All values below are estimates from a machine-learned model of what the named method would give, not calculations or measurements. Some random noise has been added.

Q: What is the ML-r2SCAN work of adhesion (energy per area to part the interface into relaxed surfaces, leaving the impurity where the energy is lower) for the Cu(111)/TaN-ended TaN(11-21) (ε-TaN structure) junction incorporating Al impurities at 8.6e14 cm⁻² (remark: not checked against measurements)? A: about 2.5 J/m2.
The value we adopt for the ML-r2SCAN best-site segregation energy (interface minus semiconductor interior) of interstitial N at the plane of contact between WGe2 and Si(110) (remark: an idealized interface) is -1.2 eV.
This section concerns Te substituting for As immediately neighbouring the F interstitial in zinc-blende GaAs (remark: all defects neutral), whose defect-pair binding energy in ML-HSE06 is about 1.79 eV.
For the nearest-neighbour configuration of the Cr-on-Sn substitution and one Ru atom in place of a host Sn atom in litharge-type SnO, the pair binding strength (energy by which the neutral pair lies below its separate neutral constituents) at the ML-HSE06 level of theory is 1.21 eV.
ML-r2SCAN+rVV10 predicts the relaxed work of separation for the Au(111)/C40-type TaSi2(11-21) boundary decorated with 6.1e14 atoms/cm² of N (remark: this method has passed no lab check, and failed one on pairs that react) to be 1.9 J/m².
